# Neural-network predictions for possibly hypothetical materials

According to an ML model of the study of adsorption in HSE06+D4 (starting from r2SCAN's structures), the (0001) surface of Pd3Zn2 (P-3m1) has an adsorption energy ΔE_H calculated with HSE06+D4 of -0.4 eV.
At the ML-r2SCAN+U and HSE06 level, the hafnium palladium fluoride HfPdF6 (R-3m, no. 166) shows a static relative permittivity of 5.6.